1. Rb8Li6Zr2Cr3O20 (Pnma): ML-r²SCAN shifted to the HSE06 gap predicted absorption threshold measured from the band-gap energy 0.056 eV
2. monoclinic ordered Si3.5Ge3.5H5N (P2/m): ML-r²SCAN+rVV10 shifted to the HSE06 gap predicted absorption threshold measured from the band-gap energy 0.360 eV
3. K3Ac2YO6 (C2/m): ML-r²SCAN shifted to the HSE06 gap predicted absorption threshold measured from the band-gap energy 0.204 eV
4. trigonal SrV2O6 (strontium metavanadate) (P-31m): ML-r²SCAN shifted to the HSE06 gap predicted absorption threshold measured from the band-gap energy 0.178 eV
5. trigonal UNa2Cs3F9 (P-3m1): ML-r²SCAN+U shifted to the HSE06 gap predicted absorption threshold measured from the band-gap energy 2.717 eV
6. Cs2PuI2Cl4 (I4/mmm): ML-r²SCAN+rVV10 shifted to the HSE06 gap predicted absorption threshold measured from the band-gap energy 0.158 eV
7. orthorhombic Ca3Te2S (Immm): ML-r²SCAN+rVV10 shifted to the HSE06 gap predicted absorption threshold measured from the band-gap energy 0.938 eV
8. trigonal KSbTeO6 (P-31c): ML-r²SCAN shifted to the HSE06 gap predicted absorption threshold measured from the band-gap energy 0.546 eV
9. orthorhombic CdAg2SiS4 (Pmn2_1): ML-r²SCAN shifted to the HSE06 gap predicted absorption threshold measured from the band-gap energy 0.393 eV
10. monoclinic NaFeBSb2O9H (P2_1/c): ML-r²SCAN+U shifted to the HSE06 gap predicted absorption threshold measured from the band-gap energy 0.215 eV
11. EuTlI3 (Cmcm): ML-r²SCAN+rVV10 shifted to the HSE06 gap predicted absorption threshold measured from the band-gap energy 0.133 eV
12. Tl3YCl6 (C2): ML-r²SCAN+rVV10 shifted to the HSE06 gap predicted absorption threshold measured from the band-gap energy 0.206 eV